Source of all values: a machine-learned model estimating the named method's output, not calculations or measurements. Some random noise has been added.

Here the total complex binding energy (summed formation energies of the neutral constituents minus that of the neutral cluster) for the NAs2V complex in Si (Fd-3m) is given by surrogate HSE06 as 5.78 eV.
[surrogate HSE06] The pairwise binding energy for substitutional Sr with Zn at a site normally held by Si as its nearest neighbour in Si (remark: all defects neutral) is about 2.3 eV.
The predicted defect-pair binding energy for Zr on the Ge sublattice adjacent to the V_Si defect in SiGe, ordered as zinc blende (the real alloy is random) (remark: all defects neutral), using surrogate HSE06, is 2.9 eV.
The value we adopt for the surrogate HSE06 total binding energy (fully separated minus clustered, neutral charge states throughout) of a dopant-vacancy complex of composition AlP2V in Si (Fd-3m) is about 4.9 eV.
Surrogate HSE06 predicts the neutral-pair binding energy (positive when the pair is more stable than its separate neutral parts) for Ni substituting for Ge in the first coordination shell of the Au_Ge substitutional defect in germanium to be 0.21 eV.
